Neural-network predictions for real and hypothetical materials.

Er₂Pt contact to InAlP₂(110) by ML-r2SCAN with HSE06 band edges (remark: this method failed a lab check; 4f levels left out) -> EF − Ev at the interface 1.38 eV
Ta₂B contact to Si(111), with Se segregated at the interface by ML-r2SCAN with HSE06 band edges (remark: this method failed a lab check) -> EF − Ev at the interface 0.77 eV
Sc₃CoC₄ contact to 3C-SiC(001) by ML-r2SCAN with HSE06 band edges (remark: this method failed a lab check) -> EF − Ev at the interface 1.81 eV
RhSn contact to InAlAs₂(001) by ML-r2SCAN with HSE06 band edges (remark: this method failed a lab check) -> EF − Ev at the interface 0.72 eV
Ni₃Si contact to diamond(110) by ML-r2SCAN with HSE06 band edges (remark: this method failed a lab check) -> EF − Ev at the interface 0.92 eV
Ni2Ge on SiGe(001) by ML-r2SCAN with HSE06 band edges (remark: this method failed a lab check) -> EF − Ev at the interface 0.32 eV
MgCu2 on 3C-SiC(110) by ML-r2SCAN with HSE06 band edges (remark: this method failed a lab check) -> EF − Ev at the interface 1.51 eV
PdCu contact to Si(110) by ML-r2SCAN with HSE06 band edges (remark: this method failed a lab check) -> EF − Ev at the interface 0.55 eV